Formula	Space group	System	Theory	Result
Rb₄OsO₄ (rubidium osmium oxide)	C2/m	(201̄) surface plane	ML-RPBE	adsorption energy of OOH calculated with the RPBE functional 2.50 eV
Sr2BiTaS6	P21/c	(100) surface	an ML model of the study of adsorption in HSE06+D4 (starting from r²SCAN's structures)	O adsorption energy (HSE06+D4) 1.32 eV
(110)-oriented intermetallic GdPdRu₂ surface	Fm3̄m	-	ML-RPBE	adsorption energy of OH calculated with the RPBE functional -0.87 eV
RhGaAl2	P63/mmc	(10-10) surface	an ML model of the study of adsorption in HSE06 (starting from r²SCAN's structures)	hydrogen adsorption energy calculated with the HSE06 hybrid functional -0.24 eV
BaPtBi	C2/m	(112) surface	an ML model of the study of adsorption in HSE06+D4 (starting from r²SCAN's structures)	Cl adsorption energy (HSE06+D4) -1.82 eV
(210)-oriented Rh₄Si₃P surface	Pm	-	an ML model of the study of adsorption in HSE06+D4 (starting from r²SCAN's structures)	H adsorption energy (HSE06+D4) -0.68 eV
(21̄1̄1)-oriented ScSi₂O₆ surface	P3	-	ML-RPBE	Ead of H using RPBE -1.62 eV
(001)-oriented intermetallic Co₂TiSn surface	Pmma	-	ML-RPBE	Ead of H using RPBE 0.11 eV